Surrogate-model predictions

| formula | space group | case | functional | migration barrier [eV] |
|---|---|---|---|---|
| zinc blende ZnTe | F-43m | interstitial Mn diffusion, 2+ charge state | ML-r²SCAN | 0.62 |
| rutile SnO2 | P42/mnm | interstitial Ta diffusion, 2+ charge state | ML-r²SCAN | 1.58 |
| Ti | P63/mmc | S migration by the vacancy mechanism, hcp, on Ti's site, paired with a vacancy of Ti | surrogate r²SCAN | 1.17 |
| wurtzite ZnO | P63mc | interstitial N diffusion, 3- charge state | ML-predicted r²SCAN | 1.65 |
| zinc blende ZnSe | F-43m | interstitial Mn diffusion, 1+ charge state | surrogate r²SCAN | 0.5 |
| zinc blende GaAs | F-43m | interstitial Nb diffusion, 3+ charge state | ML-predicted r²SCAN | 1.63 |
| rock salt TiN | Fm-3m | vacancy-assisted diffusion of substitutional Ni on N sites | ML-estimated r²SCAN | 4.25 |
| zinc blende BN | F-43m | interstitial Pt diffusion, 1+ charge state | ML-r²SCAN | 1.45 |
| BeO | P63mc | Fe migration by the interstitial mechanism, wurtzite, charge +1 | estimated r²SCAN | 0.77 |
| rock salt ZrN | Fm-3m | vacancy-assisted diffusion of substitutional Re on Zr sites | ML-estimated r²SCAN | 3.97 |
| zinc blende BAs | F-43m | vacancy-assisted diffusion of substitutional Nb on B sites, neutral charge state | estimated r²SCAN | 3.81 |
| anatase TiO2 | I41/amd | interstitial Sn diffusion, 2+ charge state | ML-estimated HSE06 | 1.29 |
| monoclinic ZrO2 | P21/c | interstitial Bi diffusion, 1- charge state | ML-estimated r²SCAN | 1.83 |
| orthorhombic Si2N2O | Cmc21 | interstitial Be diffusion, neutral charge state | ML-predicted r²SCAN | 1.38 |
| fluorite-type NiSi2 | Fm-3m | vacancy-assisted diffusion of substitutional Ge on Ni sites | ML-estimated r²SCAN | 3.07 |
| zinc blende InP | F-43m | interstitial Ni diffusion, 1+ charge state | ML-HSE06 | 0.48 |
| SiC | P63mc | N migration by the interstitial mechanism, 4H, charge -3 | ML-predicted r²SCAN | 2.55 |
| wurtzite GaN | P63mc | interstitial Te diffusion, 2+ charge state | surrogate r²SCAN | 1.24 |
| zinc blende AlAs | F-43m | interstitial W diffusion, 4+ charge state | ML-r²SCAN | 1.9 |
| hcp Ru | P63/mmc | vacancy-assisted diffusion of substitutional Br on Ru sites | estimated r²SCAN | 1.97 |
| C | Fd-3m | Lu migration by the vacancy mechanism, diamond-cubic, on C's site, paired with a vacancy of C, charge +3 | ML-estimated r²SCAN | 8.8 |
| θ-Al2O3 | C2/m | vacancy-assisted diffusion of substitutional As on Al sites, 1- charge state | estimated r²SCAN | 3.33 |
| cuprite Cu2O | Pn-3m | interstitial Pt diffusion, neutral charge state | ML-predicted HSE06 | 0.86 |
| rutile GeO2 | P42/mnm | interstitial C diffusion, 2- charge state | estimated r²SCAN | 1.66 |
| bixbyite Y2O3 | Ia-3 | interstitial B diffusion, 3+ charge state | estimated r²SCAN | 2.04 |
| CaF2 | Fm-3m | Cr migration by the interstitial mechanism, fluorite-type, charge +1 | ML-r²SCAN | 1.92 |
| rhombohedral YOF | R-3m | interstitial Cr diffusion, 3+ charge state | surrogate r²SCAN | 2.25 |
| bixbyite Sc2O3 | Ia-3 | interstitial Sn diffusion, 2+ charge state | ML-r²SCAN | 1.58 |
| rhombohedral LaAlO3 | R-3c | interstitial S diffusion, neutral charge state | ML-estimated r²SCAN | 1.24 |
| fcc Cu | Fm-3m | vacancy-assisted diffusion of substitutional Se on Cu sites | estimated r²SCAN | 0.86 |
| Si | Fd-3m | Ag migration by the vacancy mechanism, diamond-cubic, on Si's site, paired with a vacancy of Si, charge +1 | ML-r²SCAN | 1.32 |
| β-Si3N4 | P63/m | interstitial Pt diffusion, 2+ charge state | ML-predicted r²SCAN | 0.68 |